Estimates, from a fitted model

# ML-estimated bandgap [eV]; ML-estimated rigidity [GPa]; ML-estimated Debye characteristic temperature [K]; ML-estimated melting point T_m [K]
Ti(TeO4)2 3.11, 77, 493, 1300
Nb2TiO6 0.42, 85, 600, 2000
Ir2Ba3O7 0.21, 43.1, 300, 1700
Cu3GeI11Rb3 1.46, 6.5, 121, 610
Zn0.16Be0.84Te 2.78, 36.4, 304, 1700
Rb3ScBr6 4.08, 7.1, 139, 950
Cs3Sb1.04Tb0.96Cl9 3.47, 8.2, 156, 950
CsCu0.05Ag1.95TeS6 2.01, 10.7, 169, 760
AsPCo 0.35, 114, 563, 1400
Mg0.8Ba0.2F2 10.36, 39.4, 457, 1300
KSbOPO4 4.14, 32.8, 378, 1200
In0.06Sn0.94Te (Fm-3m) 0.23, 21.0, 197, 980
Y2.6Ta1.4O6.91 4.50, 79, 458, 2500
CdSmRbTe3 1.75, 12.3, 144, 1300
Mn0.97Ir0.03F2 8.45, 30.6, 386, 1300
Rb2Mg0.9Ba0.1Te2 3.05, 7.1, 136, 1000
Cu1.8Ag0.2ZnGeS4 2.15, 33.1, 336, 1300
Sb8Zn3S15 1.80, 16.0, 212, 860
Pb0.77Sn0.23S 0.92, 25.0, 199, 1100
NaZn0.34Sn1.66O4 3.60, 56, 446, 1600
Ag2ZnGeS4 2.54, 20.4, 254, 1200
AsPb3S4Cl 1.92, 14.8, 172, 930
V3Ca2NO12 2.93, 27.5, 400, 1200
HgAg2GeSe4 0.95, 14.2, 163, 990
Ho2MnO4 (Fd-3m) 3.84, 59, 396, 2200
Li2Sn6O13 3.98, 71, 474, 1900
SnAgRbSe3 1.59, 10.2, 149, 870
Mo3Pr2O6 0.66, 65, 402, 2000
BiFe2P3O12 2.41, 47.5, 446, 1200
CdBiS1.9O0.1Br 1.86, 18.4, 180, 980
Ta0.75V2.25N5 0.90, 85, 522, 1800
Al2ZrS5 2.46, 34.7, 379, 1500